Approximate values from a learned model:

1. Nd3V2Sb3S6 (P4mm): ML-DFT (r2SCAN) (remark: 4f moments left out) net spin moment 0.001 μB/atom
2. monoclinic Ca3Mg2Au4 (C2/m): ML-DFT (r2SCAN) stiffness matrix element C12 47 GPa
3. monoclinic Y2ZrO5 (C2/c): ML-DFT (r2SCAN) total intensity of the IR-active modes 8655 km/mol
4. trigonal Cs2KBi2Cl9 (P321): ML-r²SCAN with spin–orbit coupling spin-splitting coefficient α_VB 0.0784 eV Å